{"compound": "amorphous 36.7La₂O₃-30Nb₂O₅-33.3ZnO (mol%)", "method": "ML-r2SCAN+rVV10", "remark": "a learned potential made the glass", "density [g/cm^3]": 5.68}
{"compound": "Ir₃Ga", "space_group": "Pm3̄n, no. 223", "method": "ML-r2SCAN", "ρ(300 K) [micro-ohm cm]": 57}
{"compound": "Cd₀.₇₅Zn₀.₂₅Se/Zn₀.₁₂₅Cd₀.₈₁₂₅Mg₀.₀₆₂₅Se heterostructure grown on InP(001)", "method": "ML-HSE06 + spin-orbit coupling", "remark": "this method failed a lab check", "valence band offset ΔE_v (positive if lower in the second layer) [eV]": 0.03}
{"compound": "Sc₅Pt₂Au₃Ge₃Bi₂", "space_group": "Imm2, no. 44", "method": "ML-HSE06", "predicted band gap [eV]": 0.20}